Please note that all values here are machine-learned estimates of the indicated method's results, not actual calculations or measurements. Some random noise has been added.

For substitutional N with a single Bi atom replacing Ge as its nearest neighbour in Ge, surrogate HSE06 gives the binding energy (cost of moving the two defects far apart, all species neutral) as 1.7 eV.
The pair binding energy for substitutional Na on the Ge site paired with a single Mg atom replacing Ge at nearest-neighbour distance in SiGe, ordered as zinc blende (the real alloy is random) (remark: all defects neutral), according to surrogate HSE06, is 1.31 eV.
Estimated pairwise binding energy for a complex of an interstitial Hf atom and the Re-on-Si substitution at nearest-neighbour separation in Si (Fd-3m) (remark: all defects neutral) (surrogate HSE06): 2.0 eV.
Estimated trap binding energy (last interstitial only, all species neutral, positive if trapped) for the defect in silicon made by adding the vanadium interstitial to a vacant site bordered by one Al in substitutional positions (surrogate HSE06): 2.58 eV.
What does surrogate HSE06 give for the pairwise binding energy of a substitutional Ti atom with a substitutional Ru atom as its nearest neighbour in Si (remark: all defects neutral)? 1.4 eV.
Based on surrogate HSE06, the binding energy (neutral pair relative to its separate neutral parts, positive if bound) for the 1NN complex of an interstitial vanadium atom with the Ru_Ge substitutional defect in SiGe is estimated at 1.4 eV.
The surrogate HSE06 result for the cluster binding energy (isolated neutral vacancy and dopants minus the neutral cluster) of a vacant site bordered by two Al and two B in substitutional positions in Ge (Fd-3m) is 1.0 eV.
Density functional theory with surrogate HSE06 puts the complex binding energy (sum of the two neutral formation energies minus that of the neutral pair) for a single Mg atom replacing Ge next to a substitutional Br atom in Ge at 2.2 eV.
